Machine-learning estimates, not calculations

The Lu_Hf-O_i pair in monoclinic HfO2 (space group P21/c) was studied in surrogate HSE06 (remark: shallow levels aren't counted), where its thermodynamic +1/0 level above the valence band equals 1.19 eV.